Estimated by a model fitted to DFT

We ran estimated r2SCAN+rVV10 on a tetragonal MoO2(001)/TiGe2(111) stack and found that its work of separation is 1.3 J/m².
We ran estimated r2SCAN+rVV10 on a ThTe(110)/BeTe(100) stack (remark: this method failed a lab check: work of separation) and found that its work of separation is 1.3 J/m².
We ran estimated r2SCAN+rVV10 on Fm-3m SrSe(100) on Immm Rb2PtS2(001) and found that its work of separation is 0.3 J/m².
We ran estimated r2SCAN+rVV10 on a MgAu(110)/Ti5Si4(101) stack and found that its work of separation is 2.3 J/m².
We ran estimated r2SCAN+rVV10 on a ScRh3(111)/LaZn(111) stack and found that its work of separation is 3.4 J/m².
When a HfRu(100)/ZrB12(100) stack is calculated with estimated r2SCAN+rVV10, the work of separation is 4.8 J/m².
We ran estimated r2SCAN+rVV10 on a hexagonal Co(10-10)/tetragonal YSi2(101) stack and found that its work of separation is 3.6 J/m².
When a Zn(0001)/TiO2(110) (brookite structure) stack is calculated with estimated r2SCAN+rVV10 (remark: this method failed a lab check: a work of adhesion's change between two substrates), the work of separation is 0.5 J/m².
When a Nd2O2S(0001)/NaInSe2(11-20) stack is calculated with estimated r2SCAN+rVV10, the work of separation is 0.7 J/m².
When a NbAu2(10-11)/FeRh(100) stack is calculated with estimated r2SCAN+rVV10, the work of separation is 3.8 J/m².
When a NbAu2(10-11)/Cu15Si4(110) stack is calculated with estimated r2SCAN+rVV10, the work of separation is 3.1 J/m².
When I4/mmm WSi2(001) on F-43m TbNiSb(110) is calculated with estimated r2SCAN+rVV10 (remark: this method failed a lab check: work of separation), the work of separation is 2.5 J/m².
When P4/mmm TaRu(111) on P4/mmm Ba2Nb5O9(001) is calculated with estimated r2SCAN+rVV10, the work of separation is 2.8 J/m².
When a ZnAs(010)/CdF2(110) stack is calculated with estimated r2SCAN+rVV10, the work of separation is 0.9 J/m².
We ran estimated r2SCAN+rVV10 on Pm-3m LaSn3(110) on Fd-3m ZrW2(110) and found that its work of separation is 3.3 J/m².
When P4/nmm LaSF(001) on Fm-3m RbI(100) is calculated with estimated r2SCAN+rVV10, the work of separation is 0.2 J/m².
We ran estimated r2SCAN+rVV10 on a Ti8C5(01-12)/CaGa2As2(11-20) stack (remark: this method failed a lab check: work of separation) and found that its work of separation is 2.2 J/m².
When a Rh(100)/ZnSnP2(100) stack is calculated with estimated r2SCAN+rVV10 (remark: this method failed a lab check: work of separation), the work of separation is 3.3 J/m².
When Fm-3m ScS(100) on Pmc21 AlInN2(110) [wurtzite (10-10)] is calculated with estimated r2SCAN+rVV10 (remark: this method failed a lab check: work of separation), the work of separation is 1.6 J/m².
We ran estimated r2SCAN+rVV10 on a Zn(0001)/ZnGa2O4(001) (spinel structure) stack (remark: this method failed a lab check: a work of adhesion's change between two substrates) and found that its work of separation is 1.1 J/m².
When a LaPt2(100)/tetragonal HfO2(001) stack is calculated with estimated r2SCAN+rVV10 (remark: this method failed a lab check: work of separation), the work of separation is 1.6 J/m².
We ran estimated r2SCAN+rVV10 on Pmmn RuB2(100) on Pm-3m Ca3PN(110) (remark: this method failed a lab check: work of separation) and found that its work of separation is 1.4 J/m².
We ran estimated r2SCAN+rVV10 on P63/mmc NbSe2(0001) on Pnnm Ti2Se(110) and found that its work of separation is 2.5 J/m².
We ran estimated r2SCAN+rVV10 on a WN(10-10)/PtSn(10-10) stack and found that its work of separation is 1.1 J/m².